Machine-learning estimates, not calculations

| Formula | Space group | System | Functional | Result |
|---|---|---|---|---|
| zinc-blende InP | - | Li at an interstitial site in the first coordination shell of a single Sn atom replacing In | ML-predicted HSE06 | binding energy of the 0 complex -0.3 eV |
| In0.5Ga0.5As, with In and Ga in alternate (001) planes (the real alloy is mostly random) | - | Ba replacing an In atom next to a S atom occupying an As site | ML-estimated HSE06 | binding energy associated with Ba_In(-1) + S_As(+1) → Ba_In–S_As(0) 0.74 eV |
| bulk 2H-WS2 | - | vacancy left by a missing S atom in the first coordination shell of Ga at a site normally held by S | surrogate HSE06 | Fermi-level-dependent binding energy at the valence band's top 0.7 eV |
| β-Ga2O3 | C2/m | Zn_Ga substitutional defect paired with C substituting for Ga at nearest-neighbour distance | ML-predicted HSE06 | binding energy associated with C_Ga(+1) + Zn_Ga(+1) → C_Ga–Zn_Ga(+2) 0.64 eV |
| monoclinic HfO2 | - | tin on the hafnium site next to a Hf_i interstitial | ML-predicted HSE06 | binding energy with the Fermi level at the conduction band's bottom 0.75 eV |
| wurtzite GaN | P63mc | V_Ga-Be_i pair | estimated HSE06 | complex binding energy with E_F at the conduction band's bottom 5.42 eV |
| low quartz (SiO2) | - | Cu_i interstitial paired with interstitial F | ML-predicted HSE06 | binding energy (positive if they attract) (Cu_i(+1) + F_i(-1) → Cu_i–F_i(0)) 1.45 eV |
| CaF2 | Fm-3m | C on the F sublattice as a nearest neighbour of substitutional P on the Ca site | ML-estimated HSE06 | binding energy (positive if they attract) (C_F(+1) + P_Ca(+1) → C_F–P_Ca(+2)) 3.53 eV |
| alpha-Ge | - | interstitial Be next to interstitial F | estimated HSE06 | binding energy (positive if they attract) (Fermi level at mid-gap) 1.07 eV |
| theta-Al2O3 | - | In substituting for Al as a nearest neighbour of one H atom in an interstitial position | ML-predicted HSE06 | binding energy associated with In_Al(0) + H_i(-1) → In_Al–H_i(-1) 0.35 eV |
| bixbyite In2O3 | - | complex of one C atom in place of a host In atom and an interstitial H atom at nearest-neighbour separation | ML-estimated HSE06 | binding energy (attraction positive) for C_In(+1) + H_i(+1) + 2 e⁻ → C_In–H_i(0) 1.32 eV |
| wurtzite ZnO | P63mc | Ba_Zn-La_Zn pair | surrogate HSE06 | binding energy in the neutral charge state 0.05 eV |
| HfZrO4 | Pc | interstitial H atom next to Mg on the Zr sublattice, an ordered alloy | ML-HSE06 | binding energy of the complex formed via Mg_Zr(-2) + H_i(-1) → Mg_Zr–H_i(-3) -0.03 eV |
| beta-Si3N4 | P63/m | substitutional S on the N sublattice next to a S_N substitution | ML-predicted HSE06 | association energy for S_N(+1) + S_N(+1) → S_N–S_N(+2) -0.56 eV |
| bulk 2H-MoS2 | - | F on S's site next to Zn on Mo's site | ML-HSE06 | binding energy (positive if they attract) (F_S(0) + Zn_Mo(-2) → F_S–Zn_Mo(-2)) 1.57 eV |
| beta-SiC | - | P in place of one C atom beside substitutional B on the C sublattice | ML-predicted HSE06 | complex binding energy with E_F at the valence band's top 0.11 eV |